Properties predicted by machine learning for known or invented materials (not first-principles results).

Ba2Cd2As2O (Cm) was studied in ML-r²SCAN, where its ionic permittivity equals 11.9.
K3Tl(SeO4)2 (P-3m1) was studied in ML-r²SCAN, where its ionic permittivity equals 11.3.
BST50 (BaSrTi2O6) (P-3) was studied in ML-r2SCAN+U and HSE06, where its ionic permittivity equals 42.8.
GaSiS3 (P-31m) was studied in ML-r2SCAN and r2SCAN+rVV10, where its ionic permittivity equals 7.6.
Within ML-r2SCAN and HSE06, Pm2W4O15 (P21/c) is found to have an ionic permittivity of 4.8.
Within ML-r2SCAN+U and HSE06, AlPO3 (P2_1/m) is found to have an ionic permittivity of 3.79.
BiTa3O9 (C2/m) was studied in ML-r2SCAN and PBEsol, where its ionic permittivity equals 80.
Within ML-r2SCAN and r2SCAN+rVV10, MgCd7Bi2Sb14I16 (R-3m) is found to have an ionic permittivity of 5.5.
Within ML-r2SCAN and r2SCAN+rVV10, CaAu2SnSeS3 (P1) is found to have an ionic permittivity of 5.6.
Hg3Se2Cl2 (I2_13) was studied in ML-r2SCAN and r2SCAN+rVV10, where its ionic permittivity equals 10.2.
FMoO3 (C2/c) was studied in ML-r2SCAN+U and HSE06, where its ionic permittivity equals 4.56.
MgV4N5O5 (P-1) was studied in ML-r2SCAN+U and HSE06, where its ionic permittivity equals 9.8.
Within ML-r2SCAN and r2SCAN+rVV10, germanium selenide (GeSe) (Cmc2_1) is found to have an ionic permittivity of 6.1.
potassium tetrafluoroaurate (KAuF4) (C2/c) was studied in ML-r²SCAN, where its ionic permittivity equals 2.24.
CsLaS2 (P2_1) was studied in ML-r²SCAN, where its ionic permittivity equals 7.3.
Within ML-r2SCAN and r2SCAN+rVV10, Zr2Sn2GeSe6S (Pma2) is found to have an ionic permittivity of 21.0.
Within ML-r²SCAN, La3NdSc4O12 (I-4) is found to have an ionic permittivity of 26.4.
SrAg2SnTeS3 (P1) was studied in ML-r2SCAN and r2SCAN+rVV10, where its ionic permittivity equals 7.7.
Within ML-r2SCAN and r2SCAN+rVV10, AgZn2GaSe2S2 (Cm) is found to have an ionic permittivity of 3.33.
Hf2ZrSn3O12 (I4_1md) was studied in ML-r²SCAN, where its ionic permittivity equals 14.2.
Within ML-r2SCAN and r2SCAN+rVV10, Bi2CdSe4 (Pnma) is found to have an ionic permittivity of 29.9.
TmTa3O9 (C2/m) was studied in ML-r2SCAN and PBEsol, where its ionic permittivity equals 40.9.
Within ML-r2SCAN and r2SCAN+rVV10, SnHg6Se4Br8 (I2_13) is found to have an ionic permittivity of 7.1.
Within ML-r2SCAN and r2SCAN+rVV10, Mg14SnTe16 (Cm) is found to have an ionic permittivity of 2.64.
KInHfTeSe6 (P312) was studied in ML-r2SCAN and r2SCAN+rVV10, where its ionic permittivity equals 11.5.
Co2SiO4(CCl2) (P21/c) was studied in ML-r²SCAN, where its ionic permittivity equals 2.77.
Within ML-r²SCAN, spinel AgIn5S8 is found to have an ionic permittivity of 5.9.
Within ML-r²SCAN, Sr2TiBi2PbO9 (P1) is found to have an ionic permittivity of 33.4.
Y3(AlO3)S3 (P-1) was studied in ML-r²SCAN, where its ionic permittivity equals 9.7.
Ca2Hf3O8 (P6_3mc) was studied in ML-r²SCAN, where its ionic permittivity equals 10.7.
Within ML-r²SCAN, calcium orthostannate (Ca2SnO4) (Cmc2_1) is found to have an ionic permittivity of 9.7.
Rb2BaMo2O8 (R-3m) was studied in ML-r²SCAN, where its ionic permittivity equals 7.6.